Estimates, from a fitted model

# ML-estimated average volume per atom [Å³/atom]; ML-estimated thermal conductivity [W/(m K)]; ML-estimated fusion temperature [K]; ML-estimated characteristic Debye temperature [kelvins]; ML-estimated heat of formation [eV/atom]
O1.4PS0.6 is 17.54, 3.49, 542, 263, -1.50
DyV0.85I0.15O4 is 13.68, 5.5, 1990, 397, -3.07
RbNdCoWO6 is 13.12, 2.00, 1679, 360, -2.51
SbPPd5 is 15.53, 17.0, 1334, 225, -0.52
Y3Bi8 is 29.6, 14.9, 1048, 132, -0.55
BaVSO5F is 13.68, 1.60, 1185, 353, -2.58
Eu2CdPt2 is 23.9, 15.9, 1468, 180, -0.86
H8WSi2Cs2O3 is 15.21, 0.97, 606, 208, -0.86
FeAg4BiPbS6 is 21.7, 0.356, 941, 182, -0.30
Yb2MgMnGe2 (Pnma) is 21.1, 1.61, 1395, 267, -0.62
Ge2Nb3 is 16.61, 14.4, 2373, 432, -0.51
VZn2S4 is 20.9, 2.04, 1324, 280, -0.91
Cs2HgC4N4 is 26.8, 1.40, 385, 101, 0.03
Sr3MgRu2O9 is 12.52, 2.83, 1758, 448, -2.35
LiNb6I19 (Pmma) is 33.5, 0.87, 869, 135, -0.69
V2CuP2S8O2 is 20.5, 2.03, 918, 271, -0.89
AgSbC2N2I2F6 is 20.8, 0.68, 453, 134, -1.04
Ce0.6La0.4 (P6_3/mmc) is 35.5, 7.3, 957, 134, -0.07
Mg2V2H4O9 is 10.31, 3.31, 986, 506, -2.11
H12C11Se3 is 11.46, 3.14, 413, 216, 0.11
LaGa2Bi2 is 28.8, 2.10, 1013, 192, -0.54
Fe2CoTe2Cl4F12 is 17.45, 1.12, 579, 224, -1.88
C6H20Mo7O23P2 is 10.51, 1.98, 712, 355, -1.23
Eu8Ga7 is 28.0, 2.34, 1112, 199, -0.57
InLuPt2 is 18.93, 27.8, 1958, 204, -0.92
Na5V2Sb3O15 is 13.23, 2.62, 1153, 405, -2.06
SrGe2In2S8 is 24.5, 0.92, 1179, 242, -0.92
Yb7InSi12Ni4 is 17.35, 8.3, 1531, 343, -0.71
NaLiSe is 20.3, 2.86, 1218, 324, -1.35
ordered K1.5Li1.5PSe4 is 26.3, 0.93, 851, 184, -0.98
ZrPb3C2N2O9 (Pc) is 14.40, 0.99, 1046, 237, -1.47
TmInAu is 21.7, 17.4, 1467, 220, -0.79